ML estimates for possibly hypothetical materials (not first-principles results):

| Formula | Theory | Electron barrier height [eV] |
|---|---|---|
| Cd(0001) on ScPO4(100) (zircon structure) | ML-r²SCAN+rVV10 with HSE06 band edges | 1.57 |
| Co (0001)/KBr (001) stack | ML-r²SCAN+rVV10 with HSE06 band edges | 2.26 |
| Tl (0001)/Ca-terminated CaTiO3 (010) stack | ML-r²SCAN+rVV10 with HSE06 band edges | 1.15 |
| Ba (110)/Nb2O5 (111) stack | ML-r²SCAN+rVV10 with HSE06 band edges | 0.24 |
| Rh (111)/polar orthorhombic hafnia-structured ZrO2 (110) stack | ML-r²SCAN+rVV10 with HSE06 band edges | 2.63 |
| Ni (111)/BeAl2O4 (100) stack | ML-r²SCAN+rVV10 with HSE06 band edges | 5.25 |
| Rh (111)/MgCO3 (10−14) stack | ML-r²SCAN+rVV10 with HSE06 band edges | 3.00 |
| CuAu (101)/Ca-terminated CaZrO3 (010) stack | ML-r²SCAN+rVV10 with HSE06 band edges | 2.45 |
| Fe(110) on ZnF2(110) (rutile structure) | ML-r²SCAN+rVV10 with HSE06 band edges | 1.65 |
| Cu (001)/La2O3 (0001) stack | ML-r²SCAN+rVV10 with HSE06 band edges | 2.04 |
| Cd(0001) on SrF2(111) (fluorite structure) | ML-r²SCAN+rVV10 with HSE06 band edges | 3.25 |
| CoAl(110) on In2O3(110) (bixbyite structure) | ML-r²SCAN+rVV10 with HSE06 band edges | -0.42 |